Estimated by a model fitted to DFT

* 3C-SiC, one Ag atom in place of a host C atom and Cl substituting for C on neighbouring sites: ML-estimated HSE06 energy lowering upon pairing, Ag_C(-1) + Cl_C(+3) → Ag_C–Cl_C(+2) 1.79 eV
* zircon, ZrSiO4, Sb_Zr-F_i complex: surrogate HSE06 binding energy (positive if they attract) (Sb_Zr(+1) + F_i(-1) → Sb_Zr–F_i(0)) 0.51 eV
* β-Si3N4 in P63/m, P on the N sublattice paired with an extra Fe atom between lattice sites at nearest-neighbour distance: ML-predicted HSE06 neutral binding energy 0.56 eV
* B4 ZnO, nearest-neighbor pair of carbon in place of one zinc atom and a C_O substitution: ML-HSE06 complex binding energy for total charge +2 1.89 eV